Crystal, Method, Remark, Work of separation [J/m²]
MoSe2 (0001) [P6_3/mmc]/V2GaC (0001) [P6_3/mmc], ML-r2SCAN+rVV10, this method failed a lab check, 1.85
Pnma BeAl2O4(100) on P21/m ZrS3(001), ML-r2SCAN+rVV10, this method failed a lab check, 0.54
Ba3P2O8 (0001) [R-3m]/Sc2O3 (100) [Ia-3], ML-r2SCAN+rVV10, this method failed a lab check, 1.33
MgCN2 (01-12) [R-3m]/HfN (100) [Fm-3m], ML-r2SCAN+rVV10, this method failed a lab check, 1.11
RuSi (100) [P2_13]/LaSeF (10-10) [P6_3/mmc], ML-r2SCAN+rVV10, this method failed a lab check, 0.91
HfO2 (101) [P4_2/nmc]/ZnSe (110) [F-43m], ML-r2SCAN+rVV10, this method failed a lab check, 0.65
"Ta3Al2C (100) [P4_132]/TaN (100) [Fm-3m], lattice match 2", ML-r2SCAN+rVV10, this method failed a lab check, 3.50
NiAs (10-10) [P6_3/mmc]/Nb3Si2 (100) [P4/mbm], ML-r2SCAN+rVV10, this method failed a lab check, 3.00